## triclinic Ga3AlO6 (space group P-1), Ce_Ga center
ML-HSE06 results
remark: further charges may be stable
(+/0) CTL above the VBM: 3.37 eV

## orthorhombic CsSmCdS3 (space group Cmcm), V_S center
ML-DD-RSH-CAM results
remark: further charges may be stable; 4f levels left out
(+/0) CTL above the VBM: 2.14 eV

## afwillite (Ca3Si2O6(OH)2·2H2O), Pm_Ca center
ML-DD-RSH-CAM results
remark: further charges may be stable; 4f levels left out
(+/0) CTL above the VBM: 7.86 eV

## monoclinic Gd24Ga7SbO48 (space group Cm), Te_Sb center
ML-HSE06 results
remark: further charges may be stable
(+/0) CTL above the VBM: 2.76 eV

## CdGa4As4Se (space group R3m), Ge on Ga's site
ML-HSE06 results
remark: further charges may be stable
(+/0) CTL above the VBM: 1.11 eV

## rhombohedral Ba2Mg(BO3)2 (space group R-3m), Pr_Ba center
ML-HSE06 results
remark: further charges may be stable; 4f levels left out
(+/0) CTL above the VBM: 5.11 eV

## CrO3 (space group Ama2), As on Cr's site
ML-HSE06 results
remark: further charges may be stable
(+/0) CTL above the VBM: 1.64 eV

## tetragonal In2AsP (space group P-4m2), Sn_In center
ML-HSE06 results
remark: further charges may be stable
(+/0) CTL above the VBM: 0.88 eV

## orthorhombic BaHgS2 (space group Pmc2_1), In_Hg center
ML-r²SCAN+rVV10 with HSE06 band edges results
remark: further charges may be stable
(+/0) CTL above the VBM: 1.88 eV

## spinel ZnAl2S4, In_Zn center
ML-DD-RSH-CAM results
remark: further charges may be stable
(+/0) CTL above the VBM: 3.50 eV

## monoclinic Ba3Si2As4 (space group C2/c), Se_As center
ML-r²SCAN+rVV10 with HSE06 band edges results
remark: further charges may be stable
(+/0) CTL above the VBM: 1.31 eV

## monoclinic Y2OS2 (space group P2_1/c), N_S center
ML-r²SCAN with HSE06 band edges results
remark: further charges may be stable
(+/0) CTL above the VBM: 1.05 eV

## orthorhombic BaMgF4 (space group Cmc2_1), vanadium atom occupying a magnesium lattice site
ML-HSE06 results
remark: further charges may be stable
(+/0) CTL above the VBM: 5.68 eV

## hexagonal Ba3(BO3)P (space group P6_3/mmc), O_P center
ML-r²SCAN with HSE06 band edges results
remark: further charges may be stable
(+/0) CTL above the VBM: 1.35 eV

## monoclinic YSbO4 (space group P2/c), Sb_Y center
ML-HSE06 results
remark: further charges may be stable
(+/0) CTL above the VBM: 1.69 eV

## monoclinic Ag2Al2Te3S (space group C2), Mg_Al center
ML-HSE06 results
remark: further charges may be stable
(+/0) CTL above the VBM: 0.01 eV

## Sr2TeF2 (space group I4/mmm), Cl on Te's site
ML-r²SCAN with HSE06 band edges results
remark: further charges may be stable
(+/0) CTL above the VBM: 2.85 eV

## triclinic C6H3O2NCl2 (space group P-1), As_O center
ML-DD-RSH-CAM results
remark: further charges may be stable
(+/0) CTL above the VBM: 1.44 eV

## Ca3BiN (space group Pm-3m), Tb on Ca's site
ML-HSE06 results
remark: further charges may be stable; 4f levels left out
(+/0) CTL above the VBM: 1.03 eV

## C10H8N14O10 (space group P-1), interstitial Cu
ML-r²SCAN with HSE06 band edges results
remark: further charges may be stable
(+/0) CTL above the VBM: 2.36 eV

## trigonal CdZnTe2 (space group P3m1), Fe_Zn center
ML-r²SCAN+rVV10 with HSE06 band edges results
remark: further charges may be stable
(+/0) CTL above the VBM: 0.16 eV

## rhombohedral Te4O9 (space group R-3), C_O center
ML-DD-RSH-CAM results
remark: further charges may be stable
(+/0) CTL above the VBM: 3.11 eV

## orthorhombic Hg2GeO4 (space group Fddd), H_i center
ML-DD-RSH-CAM results
remark: further charges may be stable
(+/0) CTL above the VBM: 3.27 eV

## CsK3Zn2Sn2 (space group Pm), Ca on Cs's site
ML-r²SCAN with HSE06 band edges results
remark: further charges may be stable
(+/0) CTL above the VBM: 0.71 eV

## monoclinic LiBeN (space group P2_1/c), V_N center
ML-HSE06 results
remark: further charges may be stable
(+/0) CTL above the VBM: 3.22 eV

## tetragonal Cu2ZnSnSe4 (space group I-4), Cr_Cu center
ML-HSE06 results
remark: further charges may be stable
(+/0) CTL above the VBM: 0.59 eV

## MgHg2Se3 (space group Imm2), Ca on Hg's site
ML-r²SCAN+rVV10 with HSE06 band edges results
remark: further charges may be stable
(+/0) CTL above the VBM: 0.01 eV

## trigonal CsTa3O6(SeO3)2 (space group P-3m1), W_Ta center
ML-DD-RSH-CAM results
remark: further charges may be stable
(+/0) CTL above the VBM: 4.14 eV

## rhombohedral RbPaAs2 (space group R-3m), Zr_Rb center
ML-HSE06 results
remark: further charges may be stable
(+/0) CTL above the VBM: 1.47 eV

## Y2Hf2O5Se2 (space group I4/mmm), F on Se's site
ML-HSE06 results
remark: further charges may be stable
(+/0) CTL above the VBM: 3.02 eV

## orthorhombic Ba2InAlO5 (space group Imma), Al_In center
ML-r²SCAN with HSE06 band edges results
remark: further charges may be stable
(+/0) CTL above the VBM: 0.38 eV

## orthorhombic Gd2O3 (space group Pnma), N_O center
ML-HSE06 results
remark: further charges may be stable
(+/0) CTL above the VBM: 1.75 eV